Values estimated by a neural network for known or invented materials.

GeSiP2 [R3m]
functional: ML-HSE06
predicted energy gap: 0.86 eV

Ti3Mn4N7 [R3m]
functional: ML-HSE06
predicted energy gap: 0.00 eV

CsMoF4 [P63mc]
functional: ML-HSE06
predicted energy gap: 4.06 eV

Ti12V3P2N7 [P2/c]
functional: ML-HSE06
predicted energy gap: 0.00 eV

LaAl4P5 [I-4]
functional: ML-HSE06
predicted energy gap: 1.58 eV

Na2CdSiS4 [Pna21]
functional: ML-G0W0 with spin-orbit coupling
predicted energy gap: 4.52 eV

Y2GaAgSe7 [P31m]
functional: ML-HSE06
predicted energy gap: 0.91 eV

Y3B5O12 [R-3]
functional: ML-HSE06
predicted energy gap: 6.92 eV

Cs3RbAm4Po8 [P2/m]
functional: ML-HSE06
predicted energy gap: 0.00 eV

LaCu2ScTe2Se2 [P21/m]
functional: ML-HSE06
predicted energy gap: 0.85 eV

K2LiSi3Ge3P9 [Cm]
functional: ML-HSE06
predicted energy gap: 1.26 eV

NbSbO4 [P-1]
functional: ML-HSE06
predicted energy gap: 3.43 eV

La16Ge2O23 [P1]
functional: ML-HSE06
predicted energy gap: 2.67 eV

KRb3Sb2PAu4 [P-1]
functional: ML-DD-r2SCANH with spin-orbit coupling
predicted energy gap: 1.39 eV

V2SiSe4 [Pnma]
functional: ML-HSEsol
predicted energy gap: 1.97 eV

Na2LiV6O12 [P-3]
functional: ML-GW (G0W0 from HSE06)
predicted energy gap: 1.21 eV

BaBeSi2N4 [R-3]
functional: ML-HSE06
predicted energy gap: 4.00 eV

GaMo2AsF12 [P-4]
functional: ML-HSE06
predicted energy gap: 3.39 eV

S30CoVO32 [P4/mmm]
functional: ML-HSE06
predicted energy gap: 1.84 eV

Rb2Pb(ThO3)2 [R-3m]
functional: ML-HSE06
predicted energy gap: 3.85 eV

RbTlS2O8 [P-3m1]
functional: ML-HSE06
predicted energy gap: 3.87 eV

RbK2NaMg6Ge2O12 [C2/m]
functional: ML-HSE06
predicted energy gap: 5.29 eV

Zn2GeSiP4 [I-4]
functional: ML-GW (G0W0 from r2SCAN)
predicted energy gap: 2.02 eV

Sr2BiNpO6 [C2/m]
functional: ML-HSE06
predicted energy gap: 2.68 eV